1. Ca2MnO4 (I41/acd), calcium vacancy (Va(Ca)) diffusion, ion charge: 2, path: the easiest: ML-HSE06 on a learned potential's paths E_m 1.48 eV
2. WFeBi2 (P4/nmm), diffusion of interstitial bismuth, path: the easiest: ML-r2SCAN+rVV10 on a learned potential's paths E_m 0.37 eV
3. AlC2 (P6/mmm), diffusion of interstitial carbon, path: the easiest: ML-r2SCAN on a learned potential's paths E_m 0.73 eV
4. K3ReO4 (I-42m), oxygen vacancy (Va(O)) diffusion, ion charge: 2, path: the easiest: ML-r2SCAN on a learned potential's paths E_m 0.85 eV
5. Sr5Ta4O15 (P-3c1), diffusion of interstitial strontium, ion charge: 2, path: the easiest: ML-HSE06 on a learned potential's paths E_m 0.36 eV
6. BaCO3 (Pnma), barium vacancy (Va(Ba)) diffusion, ion charge: 2, path: the easiest: ML-HSE06 on a learned potential's paths E_m 1.03 eV
7. magnetoplumbite-type SrGa12O19, oxygen vacancy (Va(O)) diffusion, ion charge: -2, path: the easiest: ML-r2SCAN on a learned potential's paths E_m 1.13 eV
8. MgInGaO4 (R3m), magnesium vacancy (Va(Mg)) diffusion, ion charge: 2, path: the easiest: ML-r2SCAN on a learned potential's paths E_m 2.00 eV
9. BaRu2O6 (P-31m), diffusion of interstitial barium, ion charge: 2, path: the easiest: ML-HSE06 on a learned potential's paths E_m 0.74 eV
10. Sr3SiO (Imma), diffusion of interstitial strontium, ion charge: 2, path: the easiest: ML-HSE06 on a learned potential's paths E_m 0.13 eV
11. Ti3Cu3Sb4 (R3m), diffusion of interstitial titanium, path: the easiest: ML-r2SCAN+rVV10 on a learned potential's paths E_m 0.94 eV
12. Cs2GeVS4 (Fddd), cesium vacancy (Va(Cs)) diffusion, ion charge: 1, path: the easiest: ML-r2SCAN+rVV10 on a learned potential's paths E_m 0.52 eV
13. V6Ge5 (P63/mmc), diffusion of interstitial vanadium, path: the easiest: ML-r2SCAN on a learned potential's paths E_m 0.97 eV
14. Li2WO4 (P2/c), O migration by the vacancy mechanism, charge: -2, path: the easiest: ML-r2SCAN on a learned potential's paths E_m 0.85 eV
15. BaAc2O4 (Pnma), diffusion of interstitial oxygen, ion charge: -2, path: the easiest: ML-r2SCAN on a learned potential's paths E_m 0.85 eV
16. Cu2ZnSiTeSe3 (Cm), copper vacancy (Va(Cu)) diffusion, ion charge: 1, path: the easiest: ML-HSE06 on a learned potential's paths E_m 0.74 eV